# Output of a DFT surrogate

| crystal | symmetry | functional | remark | result |
|---|---|---|---|---|
| Fm-3m NaBr(100) on P-4m2 AlInAs2(100) [zincblende (110)], fit 4 | - | ML-r²SCAN+rVV10 | - | shortest distance across the interface 2.66 angstrom |
| LiO₁₄ScSe₄Sr₂ | Cc | ML-DFT-HSE06 | - | predicted Eg (direct) 5.65 eV |
| glassy HfTeSiO$_{x}$N$_{y}$ (Hf:Te:Si = 88:10:2, O:N = 56:44) | - | ML-r²SCAN with HSE06's shift | a learned potential made the glass; this method failed a lab check | refractive index at 633 nm 2.431 |
| ClH₁₆NO₄P₁₀ | P2₁/m | ML-r²SCAN+rVV10 | - | me* (DOS) 4.4 m_0 |